Machine-learning estimates, not calculations

compound, symmetry, case, theory, result
α-Al2O3, R-3c, substitutional Ca on the Al site adjacent to Fe occupying one Al site, estimated HSE06, binding energy of the pair in charge state +1 0.87 eV
2H-WSe2, P63/mmc, Ta substituting for W adjacent to substitutional Li on the W site, estimated HSE06, binding energy associated with Li_W(-2) + Ta_W(-1) → Li_W–Ta_W(-3) -0.57 eV